These calculated values have been blurred a little, so none is exact

crystal & system & method & remark & binding energy (positive if they attract) (Fermi level at the conduction band's bottom) [eV] \\
\hline
m-HfO2 & N on O's site next to interstitial Cu & approximate HSE06 & the host may rearrange around N_O–Cu_i(-2) & 0.11 \\